Output of a DFT surrogate for known or invented materials (not calculations)

When SmWN3 in Ama2 is calculated with ML-DFT-r2SCAN, the max. coupling kt² is 2.09 %.
We ran ML-DFT-r2SCAN on YLuAl5AsO13 in P1 and found that its max. coupling kt² is 2.99 %.
When Ca7Mn8Si17O48 in P1 is calculated with ML-r2SCAN+U and HSE06, the max. coupling kt² is 0.38 %.
We ran ML-DFT-r2SCAN on BBaO₅P in P3₁21 and found that its max. coupling kt² is 0.12 %.
We ran ML-DFT-r2SCAN on BiNa₃O₃ in I4̄3m and found that its max. coupling kt² is 0.02 %.
When AgGaI₄ in I4̄ is calculated with ML-r2SCAN+rVV10 and r2SCAN, the max. coupling kt² is 0.75 %.
We ran ML-r2SCAN+rVV10 and r2SCAN on Au₃SeTe₃V in R3m and found that its max. coupling kt² is 1.32 %.
When O₁₄P₂Pb₃WZn₃ in P2₁ is calculated with ML-DFT-r2SCAN, the max. coupling kt² is 1.41 %.
When ordered GeI₀.₅Br₁.₅ in C222₁ is calculated with ML-DFT-r2SCAN, the max. coupling kt² is 0.11 %.
When Pb3Mg3(TeO6)(PO4)2 in P321 is calculated with ML-DFT-r2SCAN, the max. coupling kt² is 2.31 %.
We ran ML-r2SCAN+U and HSE06 on CoCuO₇P₂ in P1 and found that its max. coupling kt² is 5.89 %.
When CdLi₂PoS₄ in Pmn2₁ is calculated with ML-DFT-r2SCAN, the max. coupling kt² is 2.90 %.
When Cu₂GeTe₄Zn in I4̄2m is calculated with ML-r2SCAN+rVV10 and r2SCAN, the max. coupling kt² is 0.00 %.
When Ge₂InO₈Ta in I4̄m2 is calculated with ML-PBEsol+U, the max. coupling kt² is 0.21 %.
We ran ML-r2SCAN+rVV10 and r2SCAN on Cu₃S₃SeV in R3m and found that its max. coupling kt² is 0.33 %.
When CCsNpO₅ in Pmn2₁ is calculated with ML-r2SCAN and HSE06, the max. coupling kt² is 1.35 %.